Task: estimate the ML-DFT-r2SCAN result for a-HfO2 covered by crystalline CrNi (remark: a learned potential made the glass).
Answer: unrelaxed W_ad 2.80 J m-2

Task: estimate the ML-DFT-r2SCAN result for a-Al2O3 covered by crystalline IrNb (remark: a learned potential made the glass).
Answer: unrelaxed W_ad 3.34 J m-2

Task: estimate the ML-DFT-r2SCAN result for a-ZrO2 covered by crystalline W3YN4, with 2 O/nm² at the interface (remark: a learned potential made the glass).
Answer: unrelaxed W_ad 3.70 J m-2

Q: What does ML-DFT-r2SCAN give for a-Al2O3 covered by largely disordered Fe3Ir, with 7 O/nm² at the interface (remark: a learned potential made the glass)?
A: The unrelaxed W_ad is 1.93 J m-2.

Task: estimate the ML-DFT-r2SCAN result for a-SiO2 covered by Ba3Lu (remark: a learned potential made the glass).
Answer: unrelaxed W_ad 3.16 J m-2

Task: estimate the ML-DFT-r2SCAN result for crystalline HfNbC2 on amorphous Al2O3 (remark: a learned potential made the glass).
Answer: unrelaxed W_ad 1.37 J m-2

Q: What does ML-DFT-r2SCAN give for La3Sc on amorphous Al2O3 (remark: a learned potential made the glass)?
A: The unrelaxed W_ad is 3.43 J m-2.

Task: estimate the ML-DFT-r2SCAN result for a-HfO2 covered by crystalline In3AlN4 (remark: a learned potential made the glass).
Answer: unrelaxed W_ad 2.15 J m-2

Task: estimate the ML-DFT-r2SCAN result for a-SiO2 covered by BiNb (remark: a learned potential made the glass).
Answer: unrelaxed W_ad 0.04 J m-2

Task: estimate the ML-DFT-r2SCAN result for a-Al2O3 covered by crystalline Zr3Ag (remark: a learned potential made the glass).
Answer: unrelaxed W_ad 3.43 J m-2

Task: estimate the ML-DFT-r2SCAN result for a-HfO2 covered by largely disordered Zr3Lu, with 7 O/nm² at the interface (remark: a learned potential made the glass).
Answer: unrelaxed W_ad 3.53 J m-2

Q: What does ML-DFT-r2SCAN give for a-HfO2 covered by AuCo (remark: a learned potential made the glass)?
A: The unrelaxed W_ad is 0.78 J m-2.

Q: What does ML-DFT-r2SCAN give for a-HfSiO4 covered by Zr, with 7 O/nm² at the interface (remark: a learned potential made the glass)?
A: The unrelaxed W_ad is 2.04 J m-2.

Q: What does ML-DFT-r2SCAN give for a-SiO2 covered by crystalline WZrN2 (remark: a learned potential made the glass)?
A: The unrelaxed W_ad is 0.83 J m-2.

Q: What does ML-DFT-r2SCAN give for a-HfO2 covered by W3Pd, with 2 O/nm² at the interface (remark: a learned potential made the glass)?
A: The unrelaxed W_ad is 2.85 J m-2.

Q: What does ML-DFT-r2SCAN give for a-ZrO2 covered by crystalline HfZnC2, with 7 O/nm² at the interface (remark: a learned potential made the glass)?
A: The unrelaxed W_ad is 3.14 J m-2.